Ba6Bi2BSb3 (space group P21/c); ML-r2SCAN+rVV10; effective hole mass 1.04 mₑ